Machine-learning estimates, not calculations

ML-estimated r2SCAN+rVV10 gives Al(001) on YB6(111) (calcium hexaboride structure) (remark: this method has passed no lab check, and failed one on pairs that react) a work of separation of 1.63 J m⁻².
ML-estimated r2SCAN+rVV10 gives F-43m InP(100) on Pnnm FeAs2(101) a work of separation of 2.02 J m⁻².